These calculated values have been blurred a little, so none is exact.

The value we adopt for the approximate r2SCAN 3D migration energy barrier Em of Br migration by the interstitial mechanism in SiC (F-43m, 3C, charge -1) (remark: The final single points moved r2SCAN's barrier by -0.14 eV, so it depends on the k-points, or on which electronic state a run finds) is 0.9 eV.
The short answer is that the approximate HSE06 metastable E(1+/0) - E_VBM for C_B–H_i in h-BN is 1.0 eV.
When O incorporated on As or P sites at the In0.5Al0.5As/InP(001) heterojunction interface (1.43×10¹⁴ per cm²) is treated with approximate HSE06, the E(solute at interface) − E(solute in bulk In0.5Al0.5As) is 0.48 eV.
Approximate r²SCAN+rVV10 with HSE06 band edges predicts the n-type barrier height for ML GeS in contact with In(101) (remark: this method failed a lab check: a barrier's change between two contacts, against spectra) to be about 1.1 eV.
For a system consisting of Tl substituting for Ge or Si at the Si0.5Ge0.5/Si(110) heterointerface (1.19×10¹⁴ per cm²) (remark: the alloy is an ordered stand-in), the approximate r2SCAN segregation energy from bulk Si is -0.1 eV.
The entry for interstitial Li at the Si0.75Ge0.25/Si(001) interface (1.69×10¹⁴ per cm²) (remark: the alloy is an ordered stand-in) records the approximate r2SCAN site energy inside Si0.75Ge0.25 with respect to that inside Si as -0.10 eV.
We report the approximate HSE06 binding energy (energy cost of separating the pair) for neutral pair from neutral constituents for Ge_In–Sn_In in bixbyite In2O3 as 0.0 eV.
At the approximate HSE06 level, the segregation energy from bulk Si for interstitial F at the Si0.75Ge0.25/Si(110) interface (1.19×10¹⁴ per cm²) (remark: the alloy is an ordered stand-in) is about 0.06 eV.
Approximate r²SCAN (VASP, unrelaxed, cutoff ev: 450, datasets: semicore) puts the segregation energy relative to the bulk for silicon contacted by amorphous Ti0.50Si0.50 (wide sample 9) with the Si atom at site 5 of plane 1 (first neighbours: 2 Ti, 3 Si) replaced by Al at -1.26 eV.
We consider Li on Ga's site next to N on O's site in β-Ga2O3 (C2/m), for which the approximate PBE0 E(2+/1+) - E_VBM is 2.63 eV.
This section concerns Ni hopping between interstitial positions in SiC (P63mc, 4H, charge state 0), whose migration barrier in the (0 0 1) plane in approximate r2SCAN is 2.06 eV.
Method: approximate HSE06+SOC; property: valence band discontinuity ΔEv (positive if higher in InAs0.125P0.875); structure: InAs0.125P0.875/In0.5Ga0.5As on InP(001); value: -0.26 eV.
With the approximate HSE06 functional, the solute energy measured from the principal interface site (substitutional for In, third InP atomic plane) for Fe incorporated on Ga or In sites at the In0.5Ga0.5As/InP(001) heterojunction interface (1.43×10¹⁴ per cm²) works out to 0.0 eV.
In the case of C solute in Ru at 400 K, the minimum segregation energy from approximate r2SCAN is -1.77 eV.
The approximate r²SCAN+rVV10 result for the work of separation of the interface between TiAl(101) and MgB2(10−11) (aluminium diboride structure) (remark: this method failed its lab check) is about 3.2 J/m^2.
